crystal, space group, system, functional, remark, trap level E_t − E_v (0/1−) [eV]
cubic aluminum phosphide, "F-43m, No. 216", silicon-on-phosphorus substitution (SiP), ML-r2SCAN with HSE06 band edges, further charges may be stable, 0.83
orthorhombic TaAg3S4, "Pmn21, No. 31", sulfur-on-silver antisite (SAg), ML-DD-RSH-CAM, further charges may be stable, 0.96
TbPO4, I41/amd, Mg on Tb's site, ML-HSE06 hybrid DFT, further charges may be stable; 4f levels left out, 0.59
Cu2O(CN2), R-3m, interstitial N, ML-HSE06 hybrid DFT, further charges may be stable, 1.32
tetragonal CdN2, "P43212, No. 96", carbon-on-nitrogen substitution (CN), ML-DD-RSH-CAM, further charges may be stable, 1.55
cubic Ni3Hf3Sb4, "I-43d, No. 220", antimony-on-hafnium antisite (SbHf), ML-DD-RSH-CAM, further charges may be stable, 0.64
CdCr2Se3S, Imm2, interstitial S, ML-HSE06 hybrid DFT, further charges may be stable, 1.50
hexagonal tungsten sulfoselenide, "P-6m2, No. 187", sulfur-on-tungsten antisite (SW), ML-r2SCAN+rVV10 with HSE06 band edges, further charges may be stable, 1.02
monoclinic TiPb3O5, "P21/m, No. 11", oxygen self-interstitial (O_{i}), ML-HSE06 hybrid DFT, further charges may be stable, 1.20
tetragonal ordered Mg0.5Cd0.5GeP2, "I-4, No. 82", lithium-on-magnesium substitution (LiMg), ML-HSE06 hybrid DFT, further charges may be stable, 0.04
triclinic Ta3Bi7O18, "P1, No. 1", molybdenum-on-tantalum substitution (MoTa), ML-DD-RSH-CAM, further charges may be stable, 3.23
tetragonal zinc diarsenide, "P43212, No. 96", silicon-on-arsenic substitution (SiAs), ML-r2SCAN with HSE06 band edges, further charges may be stable, 0.40